crystal & method & remark & E$_{c}$ − E$_{F}$ at the interface [eV] \\
\hline
P6322 Ni3N(11-21) on Pnna BiTaO4(110) & ML-r²SCAN+rVV10 with HSE06 band edges & this method failed a lab check & 1.4 \\
P6$_{3}$/mmc TaS$_{2}$ (0001)/Fd$\bar{3}$m C (100) stack & ML-r²SCAN+rVV10 with HSE06 band edges & this method failed a lab check & 3.8 \\
Fm-3m LaMg3(100) on P42/mnm MgF2(100), fit 3 & ML-r²SCAN+rVV10 with HSE06 band edges & this method failed a lab check & 1.7 \\
P6$_{3}$/mmc Mg (0001)/C2/c Ta$_{2}$O$_{5}$ (100) stack & ML-r²SCAN+rVV10 with HSE06 band edges & this method failed a lab check & 0.2 \\
Pm-3m HoRh(110) on Imma MgB7(011) & ML-r²SCAN+rVV10 with HSE06 band edges & this method failed a lab check; 4f levels left out & 1.1 \\
P6$_{3}$/mmc Zn (0001)/Fm$\bar{3}$m Cs$_{2}$ZrCl$_{6}$ (111) stack & ML-r²SCAN+rVV10 with HSE06 band edges & this method failed a lab check & 1.0 \\
Fm-3m Co2FeGa(111) on C2/c Lu2SiO5(11-1) & ML-r²SCAN+rVV10 with HSE06 band edges & this method failed a lab check & 2.2 \\
Pm$\bar{3}$m RuAl (100)/Pa$\bar{3}$ MgSe$_{2}$ (100) stack & ML-r²SCAN+rVV10 with HSE06 band edges & this method failed a lab check & 1.6 \\